Rough figures, taken from calculations and perturbed at random.

Estimated upper bound for the barrier height of long-range 3-D migration for Ti migration by the interstitial mechanism in ZrSiO4 (I41/amd, zircon-type, charge +4) (remark: In r2SCAN a form with the displaced host atom further from the guest, or the host further rearranged, lies up to 0.6 eV below the lowest compact form) (approximate DFT-r2SCAN): about 1.3 eV.
According to approximate DFT-r2SCAN, the upper bound for the barrier height of long-range 3-D migration for migration of the palladium interstitial in tetragonal SnO (P4/nmm, charge state 0) equals 2.5 eV.
The upper-bound migration energy E_m parallel to the (0 1 0) plane that approximate DFT-r2SCAN assigns to migration of the arsenic interstitial in polar orthorhombic HfO₂ (Pca2₁, charge state +5) is 2.79 eV.
In approximate DFT-r2SCAN, the upper bound for the barrier height of long-range 3-D migration associated with migration of the silicon interstitial in rutile TiO₂ (P4₂/mnm, charge state +4) is 1.36 eV.
We report the approximate DFT-r2SCAN upper bound for the barrier height of long-range 3-D migration for As migration by the interstitial mechanism in SiC (P63mc, 4H, charge +3) as about 2.88 eV.
Entry for migration of the antimony interstitial in wurtzite BeO (P6₃mc, charge state -1): approximate DFT-r2SCAN upper bound for the barrier height of long-range 3-D migration = 1.51 eV.
According to approximate DFT-r2SCAN, the upper bound for the barrier height of long-range 3-D migration for migration of the aluminum interstitial in polar orthorhombic HfO₂ (Pca2₁, charge state +3) (remark: 1 of the search's elastic bands or relaxations gave no result, which could hide a lower path) equals about 4.15 eV.
In approximate DFT-r2SCAN, the upper bound for the barrier height of long-range 3-D migration associated with migration of the tantalum interstitial in θ-Al₂O₃ (C2/m, charge state +5) (remark: r2SCAN's barrier changed by +0.77 eV from the smaller supercell to the larger, so it may not be converged in the cell's size; In r2SCAN a form with the displaced host atom further from the guest, or the host further rearranged, lies up to 0.3 eV below the lowest compact form; The r2SCAN search in 240 sites also met a path whose top is at only about 2.1 eV) is 3.20 eV.
[approximate DFT-r2SCAN] The upper bound for the barrier height of long-range 3-D migration for migration of the bromine interstitial in tetragonal SnO (P4/nmm, charge state +1) is 2.31 eV.
Next is diffusion of the Cl_O-V_O complex in tetragonal SnO (P4/nmm, charge state +3) (remark: The lowest form's or the saddle's largest moves, in the smaller cell and then in HSE06, add up to over 0.8 Å, so HSE06's value is less sure), where approximate DFT-r2SCAN puts the upper bound for the barrier height of long-range 3-D migration at about 2.79 eV.
